Estimated by a model fitted to DFT

Q: What does estimated HSE give for the Si(Y)-W(Y) complex in cubic Y2O3 (remark: shallow levels aren't counted)?
A: The acceptor ionization energy (0/-) is 4.63 eV.

Task: estimate the estimated HSE result for Cl on C's site next to Cr on Si's site in 4H-SiC (P63mc) (remark: shallow levels aren't counted).
Answer: (3+/2+) level relative to the valence band maximum 0.93 eV

Task: estimate the surrogate r²SCAN result for vanadium migration by the interstitial mechanism in ZnO (P63mc) (wurtzite, charge 0).
Answer: migration barrier 0.99 eV

Task: estimate the ML-estimated HSE result for interstitial Li next to interstitial Na in diamond cubic Si (Fd-3m).
Answer: binding energy of the complex (energy cost of separating the pair) for neutral defects 0 eV

Q: What does ML-estimated HSE give for the Nb(Mg)-Be(i) complex in rock-salt MgO?
A: The binding energy of the complex (energy cost of separating the pair) for Nb(Mg)^{+} + Be(i)^{0} -> (Nb(Mg)-Be(i))^{+} is 0.97 eV.

Task: estimate the estimated HSE result for the Al(Ga)-C(Ga) complex in beta-Ga2O3.
Answer: binding energy of the complex (energy cost of separating the pair) for Al(Ga)^{0} + C(Ga)^{+} -> (Al(Ga)-C(Ga))^{+} 0.05 eV

Q: What does ML-estimated HSE give for the B(In)-Ga(P) complex in cubic InP (F-43m, no. 216)?
A: The binding energy of the complex (energy cost of separating the pair) for B(In)^{0} + Ga(P)^{+} -> (B(In)-Ga(P))^{+} is 0.77 eV.

Q: What does ML-predicted HSE give for the K(Si)-Te(O) complex in alpha-quartz SiO2?
A: The binding energy of the complex (energy cost of separating the pair) for K(Si)^{2-} + Te(O)^{0} -> (K(Si)-Te(O))^{2-} is 3.05 eV.

Task: estimate the ML-estimated r²SCAN result for O-vacancy-assisted migration of O-site N in rhombohedral TaLiO3 (R3c, no. 161) (charge state +3).
Answer: migration barrier 1.65 eV

Task: estimate the ML-estimated HSE result for Sn on W's site next to Te on S's site in 2H-WS2 (P63/mmc).
Answer: binding energy of the complex (energy cost of separating the pair) for Sn(W)^{-} + Te(S)^{0} -> (Sn(W)-Te(S))^{-} -0.01 eV

Q: What does ML-predicted HSE give for the Ta(Mo)-Ta(Mo) complex in molybdenite (MoS2) (P6_3/mmc, no. 194)?
A: The binding energy of the complex (energy cost of separating the pair) for Ta(Mo)^{-} + Ta(Mo)^{-} + h⁺ -> (Ta(Mo)-Ta(Mo))^{-} is -0.18 eV.

Q: What does ML-estimated HSE give for the Sn(In)-Mn(i) complex in CuAu-I ordered In0.5Ga0.5As (ordered alloy)?
A: The binding energy of the complex (energy cost of separating the pair) for neutral defects is 0.07 eV.

Task: estimate the surrogate HSE result for the Ga(Sn)-Li(Sn) complex in alpha-SnO (P4/nmm, no. 129).
Answer: binding energy of the complex (energy cost of separating the pair) for Ga(Sn)^{-} + Li(Sn)^{-} -> (Ga(Sn)-Li(Sn))^{2-} -0.17 eV

Q: What does ML-HSE give for the Na(In)-O(i) complex in cubic In2O3?
A: The binding energy of the complex (energy cost of separating the pair) for Fermi level at the host's own trapped hole's level is 1.63 eV.

Q: What does ML-estimated HSE give for Ca on Sn's site next to Zr on Sn's site in rutile SnO2 (P42/mnm) (remark: shallow levels aren't counted)?
A: The acceptor ionization energy (0/-) is 0.94 eV.

Task: estimate the ML-HSE result for the In(Zn)-Sr(In) complex in ZnGaInO4 (P2/m, no. 10) (ordered alloy).
Answer: binding energy of the complex (energy cost of separating the pair) for In(Zn)^{+} + Sr(In)^{-} -> (In(Zn)-Sr(In))^{0} 0.32 eV